Output of a DFT surrogate for materials that may not exist

We ran ML-r²SCAN+rVV10 on monolayer ZrS2 on ZrSiS and found that its unrelaxed separation energy per unit area is 0.3 J m⁻².

We ran ML-r²SCAN+rVV10 on WSi₂N₄ monolayer contacted by Pt (110) and found that its unrelaxed separation energy per unit area is 0.7 J m⁻².

We ran ML-r²SCAN+rVV10 on PtTe₂ monolayer contacted by NiSi₂ (110) and found that its unrelaxed separation energy per unit area is 0.6 J m⁻².

We ran ML-r²SCAN+rVV10 on WSSe monolayer (Se side down) contacted by Rh (111) and found that its unrelaxed separation energy per unit area is 1.2 J m⁻².

We ran ML-r²SCAN+rVV10 on monolayer WSi2N4 on TiC(100) and found that its unrelaxed separation energy per unit area is 0.4 J m⁻².

When ZrSe₂ monolayer contacted by Os (0001) is calculated with ML-r²SCAN+rVV10, the unrelaxed separation energy per unit area is 1.5 J m⁻².

When GaSe monolayer contacted by PtTe is calculated with ML-r²SCAN+rVV10, the unrelaxed separation energy per unit area is 0.3 J m⁻².

When MoSSe monolayer (S side down) contacted by TiS₂ is calculated with ML-r²SCAN+rVV10, the unrelaxed separation energy per unit area is 0.3 J m⁻².